Estimated by a model fitted to DFT

With estimated HSE, we obtain for In on Ga's site next to W on Ga's site in wurtzite GaN [P63mc] (remark: shallow levels aren't counted) a double donor level (2+/+) above Ev of 1.89 eV.
With ML-HSE, we obtain for the Al-Zr pair (Al_Ti–Zr_Ti) in rutile TiO₂ [P4₂/mnm, tetragonal] (remark: shallow levels aren't counted) an acceptor ionization energy (0/-) of 0.37 eV.
With estimated HSE, we obtain for Fe on Sn's site next to a vacancy of O in rutile SnO2 [P42/mnm] (remark: shallow levels aren't counted) a triple donor level (3+/2+) above Ev of 0.09 eV.
With ML-predicted HSE, we obtain for the vacancy-C pair (V_O–Cᵢ) in rhombohedral perovskite AlLaO₃ (remark: shallow levels aren't counted) a donor level (+/0) above Ev of 3.46 eV.
With ML-estimated HSE, we obtain for interstitial Be next to interstitial Mn in MgO [Fm-3m] (remark: shallow levels aren't counted) a transition level (4+/3+) above Ev of 2.31 eV.
Calculations on the As-vacancy pair (As_Hf–V_Hf) in ZrHfO₄ [Pc, monoclinic] (ordered alloy) with surrogate HSE (remark: shallow levels aren't counted) yield a transition level (3-/5-) above Ev of 4.08 eV.
Calculations on the Br-K pair (Br_O–K_Hf) in HfO₂ [Pca2₁, orthorhombic] with ML-estimated HSE (remark: shallow levels aren't counted) yield a transition level (0/2-) above Ev of 1.77 eV.
Calculations on the vacancy-Mn pair (V_Ge–Mnᵢ) in zinc-blende SiGe (ordered alloy) with ML-HSE (remark: shallow levels aren't counted) yield a double acceptor level (-/2-) above Ev of 1.08 eV.